ZnSr$_2$PN (P2$_1$/m, #11) was studied in ML-r²SCAN, where its shear modulus equals 36.8 GPa. Ru$_2$Sr$_7$O$_{12}$ (R32, #155) (temperature: 300) was studied in ML-r²SCAN, where its mean lattice thermal conductivity with one isotope of each element at 300 K by the Boltzmann equation in r2SCAN equals 2.10 W/(m K). Within ML-r²SCAN, Bi$_3$RbO$_4$Br$_2$ (Amm2, #38) is found to have an estimated band gap of 2.79 eV. Ti$_5$YLaSb$_{12}$As (Im$\bar{3}$, #204) was studied in ML-r²SCAN, where its energy of formation equals -0.58 eV/atom. Ni$_3$GaLa$_4$Ge$_4$B (P6/mmm, #191) was studied in ML-r²SCAN, where its plasma frequency equals 2.73 eV. Within ML-r²SCAN, CdK$_2$O$_2$ (Pbcn, #60) is found to have a hole mass of 6.7 m_e. Within ML-r2SCAN+rVV10, barium tritelluride (001) on an iridium triphosphide (110) substrate (remark: this method failed a lab check) is found to have a work of separation of 1.17 J/m². Within ML-r2SCAN with HSE06 band edges, ZrGa$_2$ on α-Ga$_2$O$_3$ (11$\bar{2}$0) (remark: this method failed a lab check) is found to have an electron barrier of 0.34 eV.